Surrogate-model predictions

Crystal & Functional & Remark & W_sep [J/m²] \\
\hline
cubic TmMg(110) on top of orthorhombic Sc2S3(001) & ML-predicted r2SCAN+rVV10 & this method failed a lab check: work of separation & 1.88 \\
WC-type ZrTe(10-10) on top of cubic KZnF3(110) & ML-predicted r2SCAN+rVV10 & this method failed a lab check: work of separation & 0.55 \\
Sb(0001) on TiAl-ended Ti3AlN(111) (antiperovskite structure) & ML-predicted r2SCAN+rVV10 & this method has passed no lab check, and failed one on pairs that react & 1.74 \\
hexagonal Cd(0001) on top of orthorhombic PtGe(001) & ML-predicted r2SCAN+rVV10 & - & 1.47 \\
α-Co2Si(001) on top of TiSi2(111) (Fddd) & ML-predicted r2SCAN+rVV10 & - & 3.82 \\
orthorhombic Cs2S3(110) on top of monoclinic As2Te3(100) & ML-predicted r2SCAN+rVV10 & - & 0.2 \\
Cr(110) on Ta3N5(110) (pseudobrookite structure) & ML-predicted r2SCAN+rVV10 & this method failed its lab check & 2.67 \\
Im-3m W(111) on R-3m KErS2(0001) & ML-predicted r2SCAN+rVV10 & this method failed a lab check: work of separation & 0.45 \\